Estimates, from a fitted model

# ML-estimated atomic volume [Å³/atom]; ML-estimated thermal conductivity k [W/(m K)]; ML-estimated formation enthalpy [eV atom⁻¹]; ML-estimated Debye characteristic temperature [kelvins]
Sn0.15Sr0.85Te 35.7 1.06 -1.65 198
Te4AsIr 26.2 2.22 -0.25 196
RuY2Te5Cl2O13 16.37 1.60 -1.79 283
MnNaLiSi4O10 12.35 2.09 -2.89 502
AgPH6C2S2O2 12.52 0.95 -0.44 224
HfAg2I6 35.5 0.446 -0.74 108
CoIn4Er 21.3 30.7 -0.32 245
Ru2Ga3 (Pbcn) 14.12 10.3 -0.40 405
Li0.56K0.44FeP2O7 12.44 3.45 -2.38 511
Sn3KAsH3Cl 22.7 1.43 -0.35 175
Ga2V3BO12 12.80 3.24 -2.34 438
TmH2BrO2 12.62 1.75 -2.22 303
P2H2C3OF4 13.21 1.85 -1.16 216
NdLiGe 21.9 2.38 -0.75 321
In0.7B0.3As (F-43m) 23.0 6.1 -0.10 279
Mn2CuK4 39.8 7.7 0.15 140
CClO2F2 15.89 1.41 -0.65 179
LaSrP (Pnma) 31.2 4.85 -1.08 240
NiCaC 16.00 10.7 -0.16 389
BaGd2CoPt3O11 12.85 2.99 -1.94 332
MoLa4CaO9 15.02 1.54 -3.38 397
KYbTe2 34.1 1.39 -1.50 160
Ir4Nb2Cl10O 22.8 1.38 -0.93 162
Ba3Si5P6O28 12.34 3.39 -3.00 541